Surrogate-model predictions

## 4H-SiC, sulfur at a carbon site beside hafnium on the carbon site
estimated HSE06 results
remark: shallow levels aren't counted
energy of the +4/+3 transition below the conduction band bottom: 3.07 eV

## wurtzite GaN, interstitial Cu beside Be replacing a Ga atom
ML-predicted HSE06 results
remark: shallow levels aren't counted
ε(+1/0) measured down from the conduction band edge: 1.86 eV

## cubic BN, Sn_B substitution next to W in place of one B atom
ML-estimated HSE06 results
remark: shallow levels aren't counted
CBM-referenced depth of ε(+1/0): 1.69 eV

## alpha-quartz SiO2 (P3221), Ca_Si-Sn_Si complex
ML-HSE06 results
remark: shallow levels aren't counted
0/-1 thermodynamic level below the CBM: 4.94 eV